| crystal | space group | case | theory | remark | (-1/0) charge transition level above the VBM [eV] |
|---|---|---|---|---|---|
| tetragonal Li₂VO(SO₄)₂ | I4cm | Pd_Li | ML-r2SCAN with HSE06 band edges | further charges may be stable | 3.74 |
| tetragonal GeS₂ | P4₂/nmc | Cl_S | ML-DFT-HSE06 | further charges may be stable | 1.59 |
| monoclinic Mg₅ZnO₆ | C2/m | N_O | ML-DFT-HSE06 | further charges may be stable | 1.96 |
| BiS2 | P21 | N on S's site | ML-r2SCAN+rVV10 with HSE06 band edges | further charges may be stable | 0.59 |
| cubic Na₃SbO₃ | I4̄3m | Cl_O | ML-DFT-HSE06 | further charges may be stable | 2.95 |
| BaAl2O(BO3)2 | R32 | Be on B's site | ML-r2SCAN with HSE06 band edges | further charges may be stable | 2.08 |
| LiAlSi3C4 | P63mc | Li vacancy | ML-r2SCAN with HSE06 band edges | further charges may be stable | 0.25 |
| tetragonal LaAgTa₂O₇ | P4₁22 | Vac_O | ML-r2SCAN with HSE06 band edges | further charges may be stable | 3.08 |
| YGG (Y₃Ga₅O₁₂) | - | Mg_Y | ML-DFT-HSE06 | further charges may be stable | 0.94 |
| Ag2ZnSnO4 | I-42m | Zn on Sn's site | ML-r2SCAN with HSE06 band edges | further charges may be stable | 0.68 |
| jamesonite (Pb₄FeSb₆S₁₄) | - | P_S | ML-r2SCAN with HSE06 band edges | further charges may be stable | 0.41 |
| langasite-type Ca₃Al₃NbSi₂O₁₄ | - | Ti_Nb | ML-DFT-HSE06 | further charges may be stable | 1.24 |
| tetragonal BaSc₂PtS₅ | P4/mbm | Ba_Sc | ML-r2SCAN with HSE06 band edges | further charges may be stable | 0.21 |
| monoclinic Ti₂RhIrAs₂ | Pm | O_As | ML-r2SCAN with HSE06 band edges | further charges may be stable | 0.49 |
| monoclinic YSbSe₃ | P2₁/m | N_Se | ML-DFT-HSE06 | further charges may be stable | 0.02 |
| trigonal Mg₄Nb₂O₉ | P3̄c1 | N_O | ML-r2SCAN with HSE06 band edges | further charges may be stable | 2.06 |
| HfZr3O8 | P1 | Sc on Zr's site | ML-r2SCAN with HSE06 band edges | further charges may be stable | 0.81 |
| monoclinic TiGe₂O₆ | C2/c | Al_Ti | ML-r2SCAN with HSE06 band edges | further charges may be stable | 1.66 |
| BaAl4O7 | Pmn21 | K on Ba's site | ML-DFT-HSE06 | further charges may be stable | 0.82 |
| orthorhombic AgNb₃O₈ | Ibam | Co_Nb | ML-DD-RSH-CAM | further charges may be stable | 0.44 |
| monoclinic SrP₂ | P2₁/c | As_P | ML-DFT-HSE06 | further charges may be stable | 1.55 |
| tetragonal BaZnAsF | P4/nmm | Zn_Ba | ML-r2SCAN with HSE06 band edges | further charges may be stable | 0.77 |
| monoclinic SnSbO₃F | P2₁/c | Snᵢ | ML-r2SCAN+rVV10 with HSE06 band edges | further charges may be stable | 2.66 |
| triclinic Au₃YO₆ | P1̄ | Vac_O | ML-DFT-HSE06 | further charges may be stable | 2.00 |